Estimated by a model fitted to DFT

compound & functional & remark & W_sep [J/m2] \\
\hline
C2/m NbTe2(10-1) on I4/m Hf5Te4(110) & estimated r²SCAN+rVV10 & - & 0.7 \\
Fm-3m K2O(110)/R-3m KLaS2(10-14) & estimated r²SCAN+rVV10 & - & 0.9 \\
Fd-3m ScNi2(111)/C2/c Li3TaO4(001) & estimated r²SCAN+rVV10 & this method failed a lab check: work of separation & 1.6 \\
I4/mcm TiSb2(110)/C2/m TaAs2(20-1) & estimated r²SCAN+rVV10 & - & 1.8 \\